Please note that all values here are machine-learned estimates of the indicated method's results, not actual calculations or measurements. Some random noise has been added.

Applied to the H_i defect trapped by a dopant-vacancy complex of composition BiV in silicon (remark: all defects neutral), estimated HSE06 gives the binding energy of the added interstitial as about 2.58 eV.
With estimated HSE06, the binding energy (separated minus paired, all defects neutral) for the first-neighbour pair formed by Zn at a site normally held by Ga and a single Ru interstitial in zinc-blende GaP is 2.5 eV.
Estimated HSE06 binding energy (energy released when two neutral defects form a neutral pair) for the Cr interstitial with the Pd_i defect as its nearest neighbour in Ge: about 1.0 eV.
The entry for the Cr(110)-on-rock salt-type VN(110) interface carrying a sheet density of 4.2e14 Zr atoms per cm² (remark: not checked against measurements) records the estimated r2SCAN relaxed work of separation (impurity left on the energetically preferred surface) as 2.5 J/m2.
Q: What is the estimated HSE06 neutral-pair binding energy (positive when the pair is more stable than its separate neutral parts) for one vanadium atom in place of a host Si atom as a nearest neighbour of Br at a site normally held by Si in SiGe, ordered as zinc blende (the real alloy is random)? A: 1.5 eV.
